Estimated by a model fitted to DFT

When cubic ScSb (100) on top of orthorhombic CuSbS₂ (001) is calculated with estimated r2SCAN+rVV10 (remark: this method failed a lab check: work of separation), the interface separation energy is 0.7 J/m^2.
When Fm-3m Cu(100) on Pm-3m HoMg(100) is calculated with estimated r2SCAN+rVV10, the interface separation energy is 2.8 J/m^2.
When hexagonal Na₃As (0001) on top of trigonal CaI₂ (0001) is calculated with estimated r2SCAN+rVV10, the interface separation energy is 0.2 J/m^2.
When hexagonal Nb₅N₆ (10-12) on top of cementite-type Cr₃C (010) is calculated with estimated r2SCAN+rVV10, the interface separation energy is 4.3 J/m^2.
We ran estimated r2SCAN+rVV10 on R-3m Bi2Te3(0001) on F-43m CuCl(100) and found that its interface separation energy is 0.4 J/m^2.
When cubic ZnSe (100) on top of tetragonal Pb₂ZrTiO₆ (110) [perovskite (100)] is calculated with estimated r2SCAN+rVV10, the interface separation energy is 1.1 J/m^2.
When tetragonal Ir₃Si (101) on top of rhombohedral RhF₃ (01-12) is calculated with estimated r2SCAN+rVV10 (remark: this method failed a lab check: work of separation), the interface separation energy is 1.6 J/m^2.
When Cmc21 MoP2(010) on I4/m Nb5Se4(100) is calculated with estimated r2SCAN+rVV10, the interface separation energy is 0.6 J/m^2.